Learned estimates of DFT results for materials that may not exist (not first-principles results):

compound & space group & functional & result \\
\hline
monoclinic ordered Mg$_{0.5}$Zn$_{0.5}$GaCuS$_3$ & Cc & ML-r²SCAN & high-frequency dielectric constant ε$_∞$ 6.31 \\
triclinic Li$_2$Ba$_3$Cu$_2$HgGe$_2$SiS$_{12}$ & P1 & ML-r²SCAN & bulk modulus 42.0 GPa \\